Surrogate-model predictions

When cubic BeS(110) on a monoclinic ScTaO₄(010) substrate is calculated with surrogate r2SCAN+rVV10, the ideal work of separation is 0.6 J m-2.

We ran surrogate r2SCAN+rVV10 on tetragonal SnO(001) on an orthorhombic PtGeSe(100) substrate and found that its ideal work of separation is 0.6 J m-2.

When hexagonal LaCu₂(10-11) on a hexagonal Hf(10-11) substrate is calculated with surrogate r2SCAN+rVV10, the ideal work of separation is 2.9 J m-2.

We ran surrogate r2SCAN+rVV10 on a Na(110)/CaMoO₄(112) stack (remark: this method failed a lab check: a work of adhesion's change between two substrates) and found that its ideal work of separation is 0.7 J m-2.